{"compound": "MgMoO4 (magnesium molybdate)", "space_group": "P2/c", "method": "ML-r²SCANh", "remark": "without LO-TO splitting", "top optical phonon [cm-1]": 913}
{"compound": "Y (0001)/C (0001) (graphite structure) interface", "method": "ML-r²SCAN+rVV10", "remark": "this method failed a lab check", "work of separation [J/m²]": 1.57}
{"compound": "aluminum containing dissolved rhenium at 400 kelvin", "method": "ML-r2SCAN meta-GGA", "free energy of segregation to grain boundaries [eV]": -0.31}
{"compound": "non-crystalline Si0.37La0.24Sr0.24Al0.15Ox", "method": "ML-r²SCAN with HSE06's shift", "remark": "a learned potential made the glass; this method failed a lab check", "predicted Tauc gap [eV]": 6.13}
{"compound": "Bi2O2S (110) [Pnnm] on Yb (100) [Fm-3m]", "method": "ML-r²SCAN+rVV10", "remark": "this method failed a lab check", "work of separation [J/m²]": 2.98}
{"compound": "SrAl2Hf2Se8", "space_group": "Pnma", "method": "ML-r²SCAN+rVV10", "shear modulus [GPa]": 21.3}
{"compound": "amorphous Hf83Pt17 oxide", "method": "ML-r²SCAN+rVV10", "remark": "a learned potential made the glass", "density [g/cm³]": 9.33}
{"compound": "Os (0001)/Ti-terminated CaTiO3 (010) (orthorhombic perovskite type) interface", "method": "ML-r²SCAN+rVV10", "remark": "this method failed a lab check", "work of separation [J/m²]": 1.81}
{"compound": "Th2Te3(101) slab", "space_group": "Pnma", "method": "ML-r2SCAN meta-GGA", "adsorption energy of H by r2SCAN [eV]": -1.00}
{"compound": "K2Be2ZnSnSb4", "space_group": "C222", "method": "ML-GW (G0W0 from r²SCAN)", "predicted band gap [eV]": 0.67}
{"compound": "SrCr2As2", "space_group": "P-3m1", "method": "ML-r2SCAN meta-GGA", "predicted band gap [eV]": 0.00}
{"compound": "Zn0.4375Cd0.375Mg0.1875S0.1875Te0.8125/ZnS0.1875Te0.8125 heterojunction on a (001) In0.375Ga0.625As substrate", "method": "ML-HSE06+SOC", "remark": "this method failed a lab check", "electron barrier from the first layer into the second [eV]": 0.29}
{"compound": "Ca4As2O (101) [I4/mmm] on Cu2ZnSiS4 (010) [Pmn2_1]", "method": "ML-r²SCAN+rVV10", "remark": "this method failed a lab check", "work of separation [J/m²]": 0.82}
{"compound": "Rh2Ge on AlN(10-10)", "method": "ML-r²SCAN with HSE06 band edges", "remark": "this method failed a lab check", "electron barrier [eV]": 3.00}
{"compound": "Nb4Ga3Sn", "space_group": "Im-3m", "system": "(110) surface", "method": "an ML model of the study of adsorption in HSE06 (starting from r²SCAN's structures)", "adsorption energy of CO by HSE06 [eV]": -2.12}
{"compound": "Fe(110) on NaTaO3(120) (orthorhombic perovskite structure)", "method": "ML-r²SCAN+rVV10 with HSE06 band edges", "electron barrier [eV]": 0.13}